* Ca3Ni7Ru2 intermetallic [R-3m, rhombohedral]: ML-r²SCAN cohesive energy (E_coh) 4.35 eV/atom
* Zr6Fe2Li intermetallic [Immm, orthorhombic]: ML-r²SCAN cohesive energy (E_coh) 4.90 eV/atom
* Ca2GaSbN4 [Pmn2_1, orthorhombic]: ML-r²SCAN cohesive energy (E_coh) 4.19 eV/atom
* C20H30Se [C2]: ML-r2SCAN+rVV10 cohesive energy (E_coh) 4.55 eV/atom
* C17H12Br2Cl4O2S [P-1]: ML-r2SCAN+rVV10 cohesive energy (E_coh) 4.78 eV/atom
* CsTa12Re3C6Cl6 [P-62m, hexagonal]: ML-r²SCAN cohesive energy (E_coh) 6.97 eV/atom
* niobium bismuth selenide NbBi2Se4 [C2/m, monoclinic]: ML-r²SCAN cohesive energy (E_coh) 3.52 eV/atom
* Ti5Be6B40Mo9 [Pmm2, orthorhombic]: ML-r²SCAN cohesive energy (E_coh) 6.28 eV/atom
* HfZrNiCo intermetallic [F-43m, cubic]: ML-r²SCAN cohesive energy (E_coh) 5.69 eV/atom
* Zn2O(TiN2) [Pmn2_1, orthorhombic]: ML-r2SCAN+rVV10 cohesive energy (E_coh) 4.76 eV/atom
* titanium cobalt boride TiCoB4 [P6/mmm, hexagonal]: ML-r²SCAN cohesive energy (E_coh) 6.23 eV/atom
* Sr2Ga2CoIr5Au [P4/mmm]: ML-r²SCAN cohesive energy (E_coh) 5.13 eV/atom
* Sr6RhIr [C2/m]: ML-r2SCAN+rVV10 cohesive energy (E_coh) 3.29 eV/atom
* NPdTeIn [P-4m2, tetragonal]: ML-r²SCAN cohesive energy (E_coh) 3.45 eV/atom
* mercury zirconium sulfide HgZr2S4 [Fd-3m, cubic]: ML-r²SCAN cohesive energy (E_coh) 4.81 eV/atom
* LiBeSc2Ti4O7 [R3m, rhombohedral]: ML-r²SCAN cohesive energy (E_coh) 6.22 eV/atom
* silver cadmium aluminum telluride AgCd2AlTe4 [I-42m, tetragonal]: ML-r2SCAN+rVV10 cohesive energy (E_coh) 2.87 eV/atom
* V4Ge3Ru [Cm]: ML-r²SCAN cohesive energy (E_coh) 4.83 eV/atom
* ScMg2Ga4 [C2/c]: ML-r²SCAN cohesive energy (E_coh) 3.01 eV/atom
* iridium zirconium sulfide IrZrS [P4/nmm, tetragonal]: ML-r²SCAN cohesive energy (E_coh) 6.32 eV/atom
* TiOs3Al2 intermetallic [P-3m1, trigonal]: ML-r²SCAN cohesive energy (E_coh) 6.69 eV/atom
* Tl2CaAs2O7 [R-3m, rhombohedral]: ML-r²SCAN cohesive energy (E_coh) 4.34 eV/atom
* CaNiAl [P-42m]: ML-r²SCAN cohesive energy (E_coh) 3.77 eV/atom
* Ra3ThO5 [P4/nmm]: ML-r²SCAN cohesive energy (E_coh) 5.86 eV/atom